Machine-learning estimates, not calculations

{"compound": "β-Ga2O3", "system": "one C atom in an interstitial position next to the As-on-Ga substitution", "method": "ML-predicted HSE06", "defect-pair binding energy for As_Ga(+1) + C_i(+1) → As_Ga–C_i(+2) [eV]": 0.33}
{"compound": "ZrO2", "space_group": "P42/nmc", "system": "interstitial Ga atom [+3], tetragonal", "method": "ML-r2SCAN", "diffusion barrier [eV]": 1.65}